Every entry in this file is a machine-learned estimate of what the listed functional would return, not a calculated or measured result. Some random noise has been added.

Estimated total cluster binding energy for a dopant-vacancy complex of composition TeC2V in silicon (remark: all defects neutral) (ML-estimated HSE06): about 3.82 eV.
The ML-estimated r2SCAN prediction for the segregation energy per atom (most stable interface position minus a position inside the semiconductor) of an extra W atom between lattice sites at the interface between amorphous Ba0.8La0.2O1.1 and Si(001) (remark: an idealized interface; a learned potential made the glass) is about -1.11 eV.
For a vacancy decorated with two Sb and two C on adjacent substitutional sites in Si (Fd-3m), ML-estimated HSE06 gives the total complex binding energy (summed formation energies of the neutral constituents minus that of the neutral cluster) as 4.3 eV.
Modelling the interface between Au(001) and ReB2(10-10) (rhenium diboride structure) containing 6.2e14 H atoms per square centimetre (remark: not checked against measurements) with ML-estimated r2SCAN, one finds that the separation energy per unit area (after relaxation, impurity kept on the side that minimizes the energy) is 1.6 J/m².
